Surrogate-model predictions

* FeNi3 (100) [Pm-3m]/VH2 (111) [Fm-3m] stack: ML-estimated r2SCAN+rVV10 work of separation 4.38 J/m²
* Os (0001)/FeSi-structured CoSi (110): ML-estimated r2SCAN+rVV10 (remark: this method has passed no lab check, and failed one on pairs that react) work of separation 4.26 J/m²
* Co2FeSi (110) [Fm-3m]/ZnF2 (110) [P4_2/mnm] stack: ML-estimated r2SCAN+rVV10 (remark: this method failed a lab check: work of separation) work of separation 0.78 J/m²
* Pnma SrSnO3(001) on Fm-3m NaI(110): ML-estimated r2SCAN+rVV10 work of separation 0.57 J/m²
* ZrN (100) [Fm-3m]/KO (111) [Cmce] stack: ML-estimated r2SCAN+rVV10 (remark: this method failed a lab check: work of separation) work of separation 0.38 J/m²
* Y3TaO7 (100) [C222_1]/InAs (110) [F-43m] stack: ML-estimated r2SCAN+rVV10 work of separation 0.74 J/m²
* MoO2 (100) [P4_2/mnm]/CdCN2 (01-12) [R-3m] stack: ML-estimated r2SCAN+rVV10 (remark: this method failed a lab check: work of separation) work of separation 0.56 J/m²
* ScAl3 (100) [Pm-3m]/NdSb (100) [Fm-3m] stack: ML-estimated r2SCAN+rVV10 work of separation 1.31 J/m²
* Cr3C2 (001) [Pnma]/Ba3V2O8 (01-15) [R-3m] stack: ML-estimated r2SCAN+rVV10 (remark: this method failed a lab check: work of separation) work of separation 1.56 J/m²
* Ni3Si (110) [Pm-3m]/HfS2 (0001) [P-3m1] stack: ML-estimated r2SCAN+rVV10 (remark: this method failed a lab check: work of separation) work of separation 1.72 J/m²
* HfB12 (100) [Fm-3m]/LaTe (100) [Fm-3m] stack: ML-estimated r2SCAN+rVV10 work of separation 2 J/m²
* NiS (11-20) [R3m]/Bi2O2Te (101) [I4/mmm] stack: ML-estimated r2SCAN+rVV10 (remark: this method failed a lab check: work of separation) work of separation 0.58 J/m²